# A fitted model's guesses for materials that may not exist

[ML-DFT (r2SCAN)] Al4 In3 Ir2 La2 in #99: predicted band gap = 0.00 eV
[ML-HSE06 with spin–orbit coupling] Al0.9375Ga0.0625Sb/In0.3125Al0.6875As0.5625Sb0.4375 on In0.125Al0.875Sb(001) (remark: this method failed a lab check): band offset VBM(Al₀.₉₃₇₅Ga₀.₀₆₂₅Sb) − VBM(In₀.₃₁₂₅Al₀.₆₈₇₅As₀.₅₆₂₅Sb₀.₄₃₇₅) = 0.04 eV